Q: What does ML-r²SCAN give for Mg3TeO6 (space group P2_1/c)?
A: The electron density-of-states effective mass is 0.45 mₑ.

Q: What does ML-r²SCAN+rVV10 give for amorphous Si57Al43 oxynitride with 53% N (remark: a learned potential made the glass)?
A: The average bond length is 1.767 Å.

Q: What does ML-HSE06 with spin–orbit coupling give for ZnS0.5Te0.5/AlAs0.9375Sb0.0625 on Zn0.625Cd0.375Se(001)?
A: The estimated band gap of ZnS0.5Te0.5 is 2.05 eV.

Q: What does ML-r²SCAN give for Ca2NiRhGa2 (space group P-4m2)?
A: The K is 58 GPa.

Task: estimate the ML-r²SCAN with spin–orbit coupling result for LiPO3 (space group P2_1/c).
Answer: E_g (r2SCAN+SOC) 6.65 eV

Task: estimate the ML-r²SCAN+rVV10 with HSE06 band edges result for Fm-3m Na2Se(111) on P-3m1 CaMg2N2(10-11).
Answer: ΔE_c (Na2Se relative to CaMg2N2) -1.68 eV

Q: What does ML-r²SCAN and HSE06 give for Hf4Ti2FeP3Pb2O22 (space group R-3c)?
A: The linear birefringence is 0.053.

Q: What does ML-r²SCAN+rVV10 give for Sr3TeSe2 (space group Immm)?
A: The lateral contraction ratio ν is 0.232.